To the reader: each result here is what a machine-learned model estimates the named functional would give, not a calculation or measurement. Some random noise has been added.

According to ML-predicted r2SCAN, the bulk-to-interface transfer energy (dopant energy at the best interface site minus that in the semiconductor) for Sb substituting for Si in the interfacial region of NiGe (MnP type)/Si(111) (remark: an idealized interface) equals -0.5 eV.
According to ML-predicted HSE06, the trap binding energy (last interstitial only, all species neutral, positive if trapped) for silicon containing a single H interstitial attached to the C3V cluster equals about 3.19 eV.
Our ML-predicted HSE06 estimate of the neutral binding energy (referenced to the two isolated neutral defects, positive if pairing is favoured) for a complex of one Ag atom in an interstitial position and the Mn_Si substitutional defect at nearest-neighbour separation in Si (Fd-3m) is about 1.69 eV.
In this work, the binding energy (separated minus paired, all defects neutral) for the 1NN complex of vanadium at an interstitial site with a single S interstitial in ZnTe (F-43m) at the ML-predicted HSE06 level is about 2.1 eV.
As for an overlayer of AgMg(110) on Si-ended 312 MAX-type Ti3SiC2(0001) with 1.0e15 atoms/cm² of O at the buried interface (remark: this method has passed no lab check, and failed one on pairs that react), the separation energy per unit area (after relaxation, impurity kept on the side that minimizes the energy) with ML-predicted r2SCAN+rVV10 comes out at 2.3 J/m2.
